Crystal  Space group  System  Method  Remark  Result
Mn₃V₃Te₃WO₂₄  P2₁  -  ML-r2SCAN+U  -  electron band mass 4.2 m₀
Cu₂HgHfTe₄  I-42m  Hg-site Li  ML-r2SCAN+rVV10 with HSE06 band edges  further charges may be stable  ε(0/-1) − Ev 0.03 eV